Estimates for ideal, clean interfaces

ML-r2SCAN+rVV10 predicts that the BAs(110) (F$\bar{4}$3m)/CuI(110) (F$\bar{4}$3m) interface has an interface separation energy of 0.32 J/m2.
ML-r2SCAN+rVV10 gives Pt(001) on NiSi(011) (MnP structure) (remark: this method has passed no lab check, and failed one on pairs that react) a work of interfacial separation per unit area of 4.41 J/m2.
ML-r2SCAN+rVV10 predicts that the IrO$_{2}$(101) (P4$_{2}$/mnm)/Nb$_{5}$Se$_{4}$(110) (I4/m) interface has an interface separation energy of 2.3 J/m2.
ML-r2SCAN+rVV10 gives the Ta$_{2}$Se(001) (P4/nmm)/CaSe(100) (Fm$\bar{3}$m) interface (remark: this method failed a lab check: work of separation) an interface separation energy of 0.39 J/m2.
ML-r2SCAN+rVV10 gives I4/mcm CuAl2(110) on Pm-3m KZnF3(100) (remark: this method failed a lab check: work of separation) an interface separation energy of 1.34 J/m2.
ML-r2SCAN+rVV10 predicts that Au(111) on ZrO2-terminated BaZrO$_{3}$(001) (cubic perovskite structure) (remark: this method failed a lab check: a work of adhesion's change between two substrates) has a work of interfacial separation per unit area of 0.89 J/m2.
ML-r2SCAN+rVV10 predicts that Pm-3m NiAl(111) on P63/mmc NiSb(10-10) has an interface separation energy of 2.03 J/m2.
ML-r2SCAN+rVV10 predicts that P-3m1 NiTe2(0001) on Pm-3m Ca3PN(100) (remark: this method failed a lab check: work of separation) has an interface separation energy of 1.07 J/m2.